Machine-learning estimates, not calculations

Pt(111) on HfN(001) (rock salt structure) | ML-predicted r2SCAN+rVV10 (remark: this method has passed no lab check, and failed one on pairs that react) | work of separation W_sep 4.5 J m⁻²
cubic ZrRu(110)/orthorhombic Ba3P4(010) stack | ML-predicted r2SCAN+rVV10 (remark: this method failed a lab check: work of separation) | work of separation W_sep 2.1 J m⁻²